Estimated by a model fitted to DFT

zinc-blende ZnSe (space group F-43m), interstitial Fe next to interstitial Zn
functional: ML-estimated HSE06
binding energy (positive if they attract) (Fe_i(+1) + Zn_i(+2) → Fe_i–Zn_i(+3)): -0.57 eV

rutile titanium(IV) oxide (space group P4_2/mnm), (Ni_i–Te_O) defect complex
functional: surrogate HSE06
binding energy (positive if they attract) (Te_O(0) + Ni_i(+2) → Te_O–Ni_i(+2)): 0.28 eV

β-trisilicon tetranitride (space group P6_3/m), interstitial Zr diffusion, q=+4
functional: ML-estimated r2SCAN
migration barrier: 0.76 eV

α-quartz silicon(IV) oxide (space group P3_221), (V_O–Sc_Si) defect complex
functional: ML-predicted HSE06
binding energy (positive if they attract) (Sc_Si(-1) + v_O(0) → Sc_Si–v_O(-1)): 0.4 eV

o-hafnium(IV) oxide (space group Pca2_1), (Fe_i–Lu_Hf) defect complex
functional: ML-predicted HSE06
binding energy (positive if they attract) (Fermi level at the host's own trapped hole's level): 0.55 eV

cubic ceric oxide, (Sc_Ce–F_O) defect complex
functional: ML-HSE06
binding energy (positive if they attract) (between neutral defects): 3.14 eV

GaN (space group P63mc), Bi migration by the interstitial mechanism, wurtzite, charge +3
functional: ML-predicted r2SCAN
migration barrier: 1.54 eV

wurtzite ZnO (space group P63mc), Mo on Zn's site next to Si on Zn's site
functional: ML-estimated HSE06
remark: shallow levels aren't counted
transition level below conduction band (+5/+4): 2.09 eV